ML estimates for possibly hypothetical materials (not first-principles results)

ML-r2SCAN+rVV10 run on TlBeCrSe3 (space group Cmcm) finished: estimated smallest direct gap = 0.92 eV
ML-r²SCAN run on Pd9PtSn2 (space group P4/mmm) finished: imaginary dielectric function ε2 (interband only) at 3 eV = 11.1
ML-r²SCAN run on Sn7TiO16 (space group P1), neutral O vacancy, O-rich finished: unrelaxed E_form = 4.72 eV
ML-r²SCAN run on MgAlZn2P4Pd (space group P4/mmm), 300 K finished: percentage of κ_lat carried by phonon coherences = 5.9
ML-r2SCAN with HSE06 band edges run on TaPd3/GaN(000-1) contact (remark: this method failed a lab check) finished: Schottky barrier to the valence band = 2.00 eV
ML-r²SCAN run on YbBi2O4Br (space group P4/mmm), 300 K finished: median heat-carrier MFP = 30.0 nm
ML-r²SCAN run on Ta5Ni5Pd2Pt3 (space group C2/m) finished: wavelength of the reflectance dip = 574 nm
ML-r²SCAN run on Heusler Pd2ZrIn finished: volume = 17.9 A^3/atom